# Properties predicted by machine learning for known or invented materials

ML-HSE06 hybrid DFT gives Y₆SnTe₆Se₃ (C2/m, no. 12) an estimated energy band gap of 0.22 eV.

ML-HSE06 hybrid DFT gives Rb₂Zn₆O₇ (P4₂/mnm, no. 136) an estimated energy band gap of 2.69 eV.

ML-HSEsol gives NiRhCu₂PtPd₃ (R3m, no. 160) an estimated energy band gap of 0.00 eV.

ML-HSE06 hybrid DFT predicts that NaReF₈ (P4/nmm, no. 129) has an estimated energy band gap of 3.72 eV.